# Values estimated by a neural network for known or invented materials

Calculations on amorphous In51As19Te30 with ML-r²SCAN+rVV10 (remark: a learned potential made the glass) yield a mass density ρm of 6.2 g/cm^3.
With ML-DFT (r2SCAN), we obtain for amorphous Fe0.84Ni0.08Ta0.08 (remark: a learned potential made the glass) a mass density ρm of 8.9 g/cm^3.
Calculations on amorphous Sn54In27Hf11Zn8 oxide with ML-r²SCAN+rVV10 (remark: a learned potential made the glass) yield a mass density ρm of 7.0 g/cm^3.
Calculations on amorphous Co0.85P0.1B0.05 with ML-DFT (r2SCAN) (remark: a learned potential made the glass) yield a mass density ρm of 8.4 g/cm^3.
With ML-r²SCAN+rVV10, we obtain for amorphous Sn0.54Zn0.24Ca0.22Ox (remark: a learned potential made the glass) a mass density ρm of 5.7 g/cm^3.
Calculations on amorphous Ti0.56Si0.31P0.13Ox with ML-r²SCAN+rVV10 (remark: a learned potential made the glass) yield a mass density ρm of 3.0 g/cm^3.
With ML-r²SCAN+rVV10, we obtain for amorphous Ta0.78Ga0.14Nb0.08Ox (remark: a learned potential made the glass) a mass density ρm of 6.9 g/cm^3.
With ML-r²SCAN+rVV10, we obtain for amorphous Hf61Al25Zr14 oxynitride with 29% N (remark: a learned potential made the glass) a mass density ρm of 7.9 g/cm^3.
With ML-r²SCAN+rVV10, we obtain for amorphous Hf89Mg11 oxynitride with 77% N (remark: a learned potential made the glass) a mass density ρm of 9.8 g/cm^3.
Calculations on amorphous Te0.65Bi0.35 with ML-r²SCAN+rVV10 (remark: a learned potential made the glass) yield a mass density ρm of 6.5 g/cm^3.
With ML-r²SCAN+rVV10, we obtain for amorphous Se0.76S0.13Si0.11 (remark: a learned potential made the glass) a mass density ρm of 3.7 g/cm^3.
With ML-r²SCAN+rVV10, we obtain for amorphous Ba0.52Al0.28Ta0.2Ox (remark: a learned potential made the glass) a mass density ρm of 5.5 g/cm^3.